Every entry in this file is a machine-learned estimate of what the listed functional would return, not a calculated or measured result. Some random noise has been added.

System: a complex of a single Pd interstitial and a single Cd atom replacing B at nearest-neighbour separation in bulk hexagonal BN; functional: estimated HSE06; pair binding strength (energy by which the neutral pair lies below its separate neutral constituents): 5.00 eV.
Evaluating the neutral complex binding energy for the nearest-neighbour pair of the H interstitial and interstitial Cl in diamond with estimated HSE06 gives 4.6 eV.
Q: What is the estimated HSE06 pair stabilization energy (energy saved by combining two neutral defects into a neutral complex) for a pair of adjacent defects in zircon, ZrSiO4 comprising a single Al interstitial and one Hf atom in place of a host Zr atom? A: about 1.18 eV.
Entry for the 1NN complex of a single Se atom replacing O with substitutional Se on the O site in In2O3 (Ia-3) (remark: all defects neutral): estimated HSE06 defect-pair binding energy = -0.5 eV.
The estimated HSE06 neutral-pair binding energy (positive when the pair is more stable than its separate neutral parts) for C on the W sublattice and one Pd atom adsorbed on the sheet side by side in monolayer WS2 is 3.6 eV.
The pairing energy (isolated neutral defects minus neutral pair, positive if bound) that estimated HSE06 assigns to Hf at a site normally held by W in the first coordination shell of an added Cl atom on top of the layer in monolayer WS2 is 1.1 eV.
Checked the estimated HSE06 pair binding strength (energy by which the neutral pair lies below its separate neutral constituents) for the nearest-neighbour configuration of an added B atom on top of the layer and the Ru adatom in monolayer WSe2 and got 2.8 eV.
The estimated HSE06 data give the binding energy (neutral pair relative to its separate neutral parts, positive if bound) for a defect pair in tetragonal SrTiO3 with one Cd atom in place of a host Ti atom next to interstitial Ag as 3.5 eV.
In this work, the neutral complex binding energy for Au on the Mo sublattice immediately neighbouring Br at a site normally held by Se in monolayer MoSe2 at the estimated HSE06 level is 2.3 eV.
Based on estimated HSE06, the defect-pair binding energy for one Bi atom in place of a host Ge atom next to one Fe atom in an interstitial position in rutile GeO2 (remark: all defects neutral) is estimated at 0.4 eV.
Turning to a complex of the Nb_Ga substitutional defect and a single S atom replacing O at nearest-neighbour separation in β-Ga2O3, the estimated HSE06 pair dissociation energy (energy needed to split the neutral pair into isolated neutral defects) amounts to about -0.9 eV.
Entry for GaSb (F-43m) containing substitutional As on the Sb site and substitutional W on the Ga site as nearest neighbours: estimated HSE06 neutral complex binding energy = -0.2 eV.
The neutral-pair binding energy obtained with estimated HSE06 for the 1NN complex of the W vacancy with the Hf interstitial in WSe2 (P63/mmc) is 5.6 eV.
Estimated HSE06 puts the complex binding energy (sum of the two neutral formation energies minus that of the neutral pair) for the nearest-neighbour pair of the Mn-on-N substitution and an extra Cr atom between lattice sites in Si2N2O at about 4.92 eV.
Note that the estimated HSE06 complex binding energy (sum of the two neutral formation energies minus that of the neutral pair) for a single Cd atom replacing Sr paired with the P-on-Ti substitution at nearest-neighbour distance in tetragonal SrTiO3 is 0.92 eV.
When a pair of adjacent defects in SrTiO3 (I4/mcm) comprising an extra Pt atom between lattice sites and the vanadium-on-Ti substitution is treated with estimated HSE06, the binding energy (neutral pair relative to its separate neutral parts, positive if bound) is about 0.2 eV.
Property: neutral complex binding energy; system: the Ba_Ga substitutional defect as a nearest neighbour of a single C atom replacing As in GaAs (F-43m); estimated HSE06 value: about 0.58 eV.
